{"compound": "1T-PdTe2(0001) on palmierite-type Ba3P2O8(0001)", "method": "ML-r²SCAN+rVV10", "smallest cross-interface atomic separation [Å]": 3.57}
{"compound": "P-31m SrSb2O6(11-20) on Pnnm FeSe2(010)", "method": "ML-r²SCAN+rVV10", "smallest cross-interface atomic separation [Å]": 1.94}
{"compound": "rhombohedral RbErS2(10-14) on tetragonal BaTiO3(210)", "method": "ML-r²SCAN+rVV10", "smallest cross-interface atomic separation [Å]": 2.22}
{"compound": "trigonal HfTe2(0001) on tetragonal MgF2(101)", "method": "ML-r²SCAN+rVV10", "smallest cross-interface atomic separation [Å]": 3.19}